Machine-learning estimates, not calculations

crystal  case  method  remark  +1/0 thermodynamic level (from VBM) [eV]
low quartz (SiO2)  Ba on Si's site next to P on Si's site  ML-estimated HSE06  shallow levels aren't counted  1.8